Sr₃Y₂Si₃ in P6₃/mcm, #193 / ML-r²SCAN / plasma frequency 0.93 eV
Eu₂Zn in I4/mmm, #139 / ML-r2SCAN+rVV10 / plasma frequency 2.75 eV
Mo₅Ag₂ in C2/m, #12 / ML-r²SCAN / plasma frequency 4.34 eV
YMn₆In₂Si₈Pt₁₂ in Fm-3m, #225 / ML-r²SCAN / plasma frequency 2.92 eV
Fe6GaPd in Cmcm / ML-r²SCAN / plasma frequency 5.37 eV
Zn₃In₂Cu₄Si₁₃Ni₁₀ in P-43m, #215 / ML-r²SCAN / plasma frequency 4.47 eV
ScZr₉Sn₂ in P4/mmm, #123 / ML-r²SCAN / plasma frequency 2.65 eV
Ce₂ZnAs₄ in Cmm2, #35 / ML-r2SCAN+rVV10 / plasma frequency 2.99 eV
La₈RhPt₂Sn in Cmmm, #65 / ML-r²SCAN / plasma frequency 2.18 eV
Ca4Si4SnGe3 in P21 / ML-r²SCAN / plasma frequency 2.56 eV
Sc₁₆Al₁₂Si₃Ge in P4/mmm, #123 / ML-r²SCAN / plasma frequency 2.67 eV
Ba₂SrCa₃ in Cmmm, #65 / ML-r²SCAN / plasma frequency 1.99 eV
HfNp₃C₂S₂ in P3m1, #156 / ML-r²SCAN / plasma frequency 1.59 eV
Ba₃MnZn₃ in C2/m, #12 / ML-r²SCAN / plasma frequency 1.91 eV
Ba₈La₁₂As₁₀C₅ in I-4c2, #120 / ML-r2SCAN+rVV10 / plasma frequency 0.95 eV
Ba4Pd2Au in P4/mmm / ML-r²SCAN / plasma frequency 3.02 eV
HfZr5P6 in C2/m / ML-r²SCAN / plasma frequency 5.92 eV
Ba₂CaCu₂ in P4/mbm, #127 / ML-r²SCAN / plasma frequency 2.29 eV
CaSc₆GePd₈ in P2, #3 / ML-r²SCAN / plasma frequency 3.65 eV
Ba₆Cu₁₀SnSb₂P₈ in Pnma, #62 / ML-r²SCAN / plasma frequency 2.13 eV
Bi₅TeIrPt₂ in P2₁/c, #14 / ML-r²SCAN / plasma frequency 3.05 eV
Ga₁₂Ru₃PtRh₂ in Cmcm, #63 / ML-r²SCAN / plasma frequency 3.07 eV
CaSr₂Au₄In in R-3m, #166 / ML-r²SCAN / plasma frequency 4.34 eV
BaCa₂IrO₆(O₂) in C2/m, #12 / ML-r2SCAN+U / plasma frequency 0.70 eV
ScReCuSi2 in I-4m2 / ML-r²SCAN / plasma frequency 3.75 eV
CsFe4Te4 in Cmmm / ML-r²SCAN / plasma frequency 0.82 eV
AlGaFe₄RhAu in Cm, #8 / ML-r²SCAN / plasma frequency 5.03 eV
Mn₂VGe in Fm-3m, #225 / ML-r²SCAN / plasma frequency 3.71 eV
Sc4In2Sb2Te5 in C2/m / ML-r2SCAN+rVV10 / plasma frequency 1.57 eV
Ti₁₇Ga₉Cu₃O₅₀ in I4/mmm, #139 / ML-r2SCAN, from the Fermi surface / average Drude plasma frequency 0.52 eV
Ti₂V₆Ni₂₁Ir₃ in P4/mmm, #123 / ML-r²SCAN / plasma frequency 2.34 eV
LaRuAg₄ in Pmma, #51 / ML-r²SCAN / plasma frequency 3.38 eV